{"formula": "AlGaN2(10-10) with a TiAl overlayer", "xc": "ML-r2SCAN with HSE06 band edges", "remark": "this method failed a lab check", "φ_Bn [eV]": 1.5}
{"formula": "AgTbSe2", "sg": "I41/amd", "xc": "ML-rev-vdW-DF2", "remark": "4f levels left out", "predicted energy gap [eV]": 0.7}
{"formula": "Ca3InCo6Re3N", "sg": "P63/mcm", "xc": "ML-r²SCAN", "formation enthalpy [eV atom⁻¹]": -0.1}
{"formula": "amorphous Ga5Ge13Te82 (at.%)", "xc": "ML-r2SCAN+D3", "remark": "a learned potential made the glass", "energy of formation [eV atom⁻¹]": 0.0}